ML-r2SCAN+D4 predicts that the (110) surface of Be3InBP4 (P-43m) has a surface energy of 0.76 J/m2.

ML-HSE06 predicts that the (001) surface of CaNiV2O7 (P-1) (from the bulk band edges) has an ionization potential of 8.07 eV.

ML-G0W0 with spin-orbit coupling predicts that Si2ZrO6 (C2/c) has a predicted band gap of 8.36 eV.

ML-HSE06 gives Na2Zr12O25 (No. 1) a predicted band gap of 5.39 eV.

ML-r2SCAN predicts that BaGa2Al4 (Cmmm) has a plasma frequency of 5.80 eV.

ML-HSE06 with spin–orbit coupling gives an InAs/GaAlSb (Ga fraction 0.125) heterostructure, (001) orientation, at the in-plane lattice constant of InAs (remark: this method failed a lab check) an electron barrier from the first layer into the second of 1.36 eV.

ML-PBEsol predicts that Al3Zn2GaGe2 (No. 122) has a shear modulus of 33.7 GPa.

ML-r2SCAN+rVV10 gives a Sb(0001)/orthorhombic perovskite-structured NaTaO3(010) stack (remark: this method failed a lab check) a work of separation of 0.28 J/m².

ML-r2SCAN+U+rVV10 predicts that Rb3Ni2F2Cl5 (No. 139) has a hole mass of 3.6 m_e.

ML-r2SCAN+rVV10 gives the (10-11) surface of CdIn4P4S (R3m) (from the bulk band edges) an ionization potential of 5.23 eV.

ML-r2SCAN with HSE06's shift gives melt-quenched amorphous Ta2O5-ZnO (34.7 mol% ZnO, balance Ta2O5) (remark: a learned potential made the glass; this method failed a lab check) a predicted Tauc gap of 4.70 eV.

an ML model of a dielectric-dependent hybrid with spin–orbit coupling gives a LaGaO3/PbTi0.75Ge0.25O3 heterostructure, (001) orientation, at the in-plane lattice constant of PbZr0.75Ti0.25O3 (remark: this method failed a lab check) an electron barrier from the first layer into the second of -1.89 eV.

ML-r2SCAN gives a ScTi/HfSiO4 gate stack (remark: a learned potential made the glass) a unrelaxed work of separation of 3.45 J/m².

ML-r2SCAN predicts that V3AlC2 (No. 194) has a shear modulus of 163 GPa.

ML-r2SCAN predicts that NiPt6Ga (No. 123) has a formation energy of -0.26 eV/atom.

ML-r2SCAN+rVV10 gives TiSbCl7 (No. 160) a predicted band gap of 2.01 eV.